Surrogate-model predictions

[surrogate r2SCAN+rVV10] trigonal Ag2F(01-11) deposited on hexagonal BN(0001) (remark: this method failed a lab check: work of separation): work of separation = 0.4 J/m²
[surrogate r2SCAN+rVV10] Tl(0001)/Y2Si2O7(110) stack (remark: this method failed a lab check: a work of adhesion's change between two substrates): work of separation = 0.5 J/m²
[surrogate r2SCAN+rVV10] cubic TaC(100) deposited on rhombohedral RbLaS2(10-14) (remark: this method failed a lab check: work of separation): work of separation = 0.7 J/m²
[surrogate r2SCAN+rVV10] cubic HfC(100) deposited on orthorhombic LaInO3(001) (remark: this method failed a lab check: work of separation): work of separation = 2.1 J/m²